the Cs2PaW3O12 (01-12) surface in R-3m was studied in ML-r2SCAN+rVV10, where its surface energy σ equals 0.88 J/m2.
Os(0001) on Cr(100) was studied in ML-r2SCAN+rVV10 (remark: this method failed a lab check), where its ideal work of separation (W_sep) equals 4.59 J/m2.
Within ML-HSE06, BiSb3Te6 in Pmc21 is found to have an estimated band gap E_g of 0.68 eV.
Within ML-r2SCAN+rVV10 with HSE06 band edges, Ni(001) on rhombohedral oxyfluoride-structured YOF(0001) is found to have an n-type Schottky barrier of 2.98 eV.
Within ML-r2SCAN, potassium scandium molybdate (KScMo2O8) in P2/c is found to have an electron band mass of 3.8 m0.
PtCu2Ga2 in C2/m was studied in ML-r2SCAN, where its Drude plasma frequency equals 6.65 eV.
MnCTeO6 in P321 was studied in ML-r2SCAN+U (remark: without LO-TO splitting), where its highest Γ-point phonon frequency equals 1339 1/cm.
Within ML-r2SCAN+rVV10, the LaBiSe3 (100) surface in Pnma is found to have an E_vac − E_VBM of 5.42 eV.
Within ML-r2SCAN, the Sc5Ge3C (0001) surface in P63/mcm is found to have a WF of 2.80 eV.
amorphous La31Se23Te33S13 was studied in ML-r2SCAN+rVV10 (remark: a learned potential made the glass), where its E-modulus equals 37.4 GPa.
Within ML-r2SCAN+rVV10, Li(110) on Si3N4(0001) (β-silicon nitride type) (remark: this method failed a lab check) is found to have a separation work of 2.11 J/m2.
Within ML-r2SCAN+rVV10, amorphous As4Sn87S9 (remark: a learned potential made the glass) is found to have a mass density ρ_m of 5.73 g/cm³.
Within ML-HSE06 + spin-orbit coupling, the Ga0.5In0.5P/In0.5Al0.5As0.625P0.375 heterojunction, pseudomorphic on In0.5Al0.5As0.3125P0.6875(110) (remark: this method failed a lab check) is found to have a valence band offset ΔE_v (positive if lower in In0.5Al0.5As0.625P0.375) of -0.09 eV.
Within ML-r2SCAN, amorphous silicon aluminum barium calcium oxynitride (Al/(Si+Al+Ba+Ca) = 0.24, Ba/(Si+Al+Ba+Ca) = 0.17, Ca/(Si+Al+Ba+Ca) = 0.08, N/(N+O) = 0.18) (remark: a learned potential made the glass) is found to have a static relative permittivity of 8.6.
Hg8Si8Sb15P in C2 was studied in ML-HSEsol, where its estimated band gap E_g equals 0.30 eV.
Within ML-r2SCAN, PdIn on a β-Ga2O3(-201) substrate is found to have a specific interface energy γ_i of 1.25 J/m2.
Within ML-r2SCAN and r2SCAN+rVV10, diphosphorus trisulfide (P2S3) in P21/c is found to have a total (electronic + ionic) dielectric constant of 7.5.
LaPt5 on a H-terminated diamond(111) substrate was studied in ML-r2SCAN, where its specific interface energy γ_i equals 0.23 J/m2.
I4/mmm Cs2HgO2(001) on I41/a BaWO4(001) was studied in ML-r2SCAN+rVV10 (remark: this method failed a lab check), where its ideal work of separation (W_sep) equals 0.34 J/m2.
Sn7Ir in Fm-3m was studied in ML-PBEsol, where its estimated band gap E_g equals 0.00 eV.
Within ML-r2SCAN, Cd3Sr on amorphous Al2O3 (remark: a learned potential made the glass) is found to have a work of adhesion W_ad for rigid separation of 1.50 J/m2.
Within ML-PBEsol+U, GaTi2O5 in Cmcm is found to have an ε_∞ of 6.68.
Ba13Se9S3 in R3 was studied in ML-r2SCAN (remark: without LO-TO splitting), where its highest Γ-point phonon frequency equals 176 1/cm.
Within ML-r2SCAN+rVV10, a-Te0.88Na0.12O1.82 (remark: a learned potential made the glass) is found to have an E_form of -1.15 eV per atom.
LaWS2 in P-6m2 was studied in ML-r2SCAN, where its formation energy equals -1.37 eV per atom.
Within ML-r2SCAN+rVV10, K(110) on Si2N2O(010) (sinoite structure) (remark: this method failed a lab check) is found to have a separation work of 1.19 J/m2.
Within an ML model of a dielectric-dependent hybrid + spin-orbit coupling, the β-Ga0.75Al1.25O3/β-Al0.25In0.5Ga1.25O3 heterojunction, pseudomorphic on β-In0.25Ga1.75O3(010) (remark: this method failed a lab check) is found to have a valence band offset ΔE_v (positive if lower in β-Al0.25In0.5Ga1.25O3) of -0.16 eV.
Within an ML model of a learned potential, amorphous silicon tantalum oxynitride (Ta/(Si+Ta) = 0.21, N/(N+O) = 0.32) is found to have a ρ_mass of 3.75 g/cm³.
Within ML-r2SCAN, the a-SiO2/a-HfO2 heterostructure with a ternary oxide interlayer of 75 cation% Ta and 25 cation% Tl (remark: a learned potential made the glass; this method failed a lab check; the HfO2 is largely crystalline) is found to have a gate threshold voltage shift of -0.452 V.
Within ML-r2SCAN, MgCu2 on a BeTe(110) substrate is found to have a specific interface energy γ_i of 0.32 J/m2.
The (110) surface of Sb2SiS5 in P1 was studied in ML-r2SCAN+rVV10, where its surface energy σ equals 0.24 J/m2.
Within ML-r2SCAN, the KRbZnPb (100) surface in Pnma is found to have a surface energy σ of 0.22 J/m2.